Surrogate-model predictions for known or invented materials (not calculations).

Q: What does ML-r2SCAN with HSE06 band edges give for interstitial Li in LiBiS2 (space group R-3m) (remark: further charges may be stable)?
A: The trap level Et − Ev (+1/0) is 1.90 eV.

Task: estimate the ML-DFT-HSE06 result for Ga2InRu4 (space group No. 12).
Answer: predicted bandgap energy 0.00 eV